Rough figures, taken from calculations and perturbed at random

{"formula": "wurtzite AlN", "case": "B on Al's site next to a vacancy of Al", "xc": "approximate HSE06", "remark": "B_Al–v_Al can rearrange into a lower defect; v_Al can rearrange into a lower defect", "binding energy of the pair in charge state -2 [eV]": 0.4}
{"formula": "wurtzite GaN", "case": "complex of Mg at a Ga site and Mg at a Ga site", "xc": "approximate HSE06", "transition level below conduction band (-1/-2) [eV]": 2.64}
{"formula": "tetragonal GeO2", "case": "nearest-neighbour pair of a single Al atom replacing Ge and one H atom in an interstitial position", "xc": "approximate HSE06", "binding energy (attraction positive) for Al_Ge(-1) + H_i(+1) → Al_Ge–H_i(0) [eV]": 0.69}
{"formula": "ZnO", "sg": "P63mc", "case": "P(i) in charge state +3, wurtzite", "xc": "approximate HSE06", "remark": "In r2SCAN a form with the displaced host atom further from the guest, or the host further rearranged, lies up to 0.3 eV below the lowest compact form; At the lowest form or the saddle a carrier is only weakly bound, and spreads over much of the supercell", "migration enthalpy (within the (0 0 1) plane) [eV]": 1.46}
{"formula": "SiO2", "sg": "P3221", "case": "Pt_int, q = +2, α-quartz", "xc": "approximate HSE06", "diffusion barrier (along [0 0 1]) [eV]": 0.59}
{"formula": "Sc2O3", "sg": "Ia-3", "case": "Pt interstitial in the 0 charge state, bixbyite", "xc": "approximate HSE06", "activation energy for migration (in all three dimensions) [eV]": 1.27}
{"formula": "bulk hexagonal BN", "case": "N on B's site next to a vacancy of B", "xc": "approximate HSE06", "remark": "v_B can rearrange into a lower defect", "energy gain upon N_B(+1) + v_B(-1) → N_B–v_B(0) [eV]": 2.75}
{"formula": "β-Ga2O3", "case": "nearest-neighbor pair of zinc at a gallium site and lithium on the gallium site", "xc": "approximate HSE06", "binding energy for Li_Ga(-2) + Zn_Ga(-1) → Li_Ga–Zn_Ga(-3) [eV]": -0.83}